Estimated by a model fitted to DFT

At the estimated HSE06 level, a single Li atom replacing Zr paired with B at a site normally held by Hf at nearest-neighbour distance in HfZrO4 (space group Pc) (an ordered alloy) shows a charge-conserving binding energy for B_Hf(0) + Li_Zr(-1) → B_Hf–Li_Zr(-1) of 1.33 eV.
According to ML-predicted HSE06, the nearest-neighbour configuration of substitutional Ga on the Ti site and the Fe_i defect in rutile (TiO2) has a binding energy evaluated at the host's own trapped hole's level of 0.46 eV.
According to ML-HSE06, the 1NN complex of the Re_B substitutional defect with Cd at a site normally held by B in bulk hexagonal BN has a fixed-charge binding energy (q = 0) of 1.49 eV.
At the surrogate HSE06 level, a complex of Sn in place of one Zn atom and a vacant Zn site in InGaZnO4 (space group P2/m) (an ordered alloy) (remark: shallow levels aren't counted) shows an energy of the +1/0 transition below the conduction band bottom of 2.36 eV.